Task: estimate the ML-r²SCAN result for GaNi3Sc4 in R-3m.
Answer: mean sound speed 3.3 km/s

Q: What does ML-r2SCAN+U give for Y6Zn14Fe2As3O32 in P-1?
A: The predicted gap slope with log volume is -1.4 eV.

Q: What does ML-r2SCAN+rVV10 shifted to the HSE06 gap give for GaIn4Pa3Ba8O23 in P-1?
A: The predicted onset above band gap is 0.45 eV.

Task: estimate the ML-r²SCAN result for CoP in Pnma.
Answer: vibrational free energy (100 K) 50 meV/atom

Q: What does ML-r²SCAN give for Ga3Zn3Mg8Si8 in Pmm2?
A: The vibrational free energy (600 K) is -128 meV/atom.

Q: What does ML-r²SCAN give for Zr4GeSiC2 in P-6m2?
A: The interband ε2 (0.75 eV) is 25.

Q: What does ML-r²SCAN give for CrV5GeSi in Pmm2?
A: The magnetic moment is 0.00 μB/atom.

Task: estimate the ML-r²SCAN result for Ni8MgSc3 in P3m1.
Answer: volume 13 Å³/atom

Task: estimate the ML-r²SCAN result for Pt2RuAl9Ti2Mg in P-4m2.
Answer: universal anisotropy index 0.5

Task: estimate the ML-r²SCAN result for CuY2O4 in I4/mmm.
Answer: electron mass (in the ab plane) 0.6 m_e

Q: What does ML-r2SCAN+rVV10 and r2SCAN give for Te2SO7 in Pmn21?
A: The largest thickness coupling k2 is 16.6 %.

Q: What does ML-r2SCAN+rVV10 and r2SCAN give for C4H5ScO6 in P21?
A: The largest clamped film e31f is 0.20 C/m².